ML-DFT (r2SCAN) predicts that Ba2CaSr3 (C2/c) has an estimated band gap of 0.00 eV.

ML-r2SCAN with hybrid band edges gives a-GeSe2 in contact with GaN (remark: a learned potential made the glass; this method failed a lab check) an electron barrier of 0.89 eV.

ML-DFT (r2SCAN) predicts that a neutral lead vacancy defect in PbZn5 (Cmcm) (Pb-rich) has a defect formation energy of 0.62 eV.

ML-DFT (r2SCAN) predicts that B4Mo3O21Sr6 (Pma2) has an electronic permittivity by r2SCAN of 3.23.